Rough figures, taken from calculations and perturbed at random

We ran approximate HSE06 on Cl substituting for O immediately neighbouring Y at a site normally held by Al in alpha-Al2O3 (remark: the host may rearrange around Cl_O–Y_Al(-1)) and found that its transition level above valence band (+1/-1) is 7.76 eV.

When a complex of a Zr_Al substitution and a hydrogen interstitial in wurtzite AlN is calculated with approximate HSE06, the ε(+2/0) above the valence band maximum is 1.73 eV.

We ran approximate HSE06 on Y on the La sublattice immediately neighbouring the V_La defect in hexagonal La2O3 (P-3m1) (remark: the host may rearrange around Y_La–v_La(-1)) and found that its ε(-1/-3) − E_V is 2.06 eV.

When the Si_Hf-W_Hf pair in monoclinic HfO2 is calculated with approximate HSE06, the E(+1/0) − E_VBM is 3.57 eV.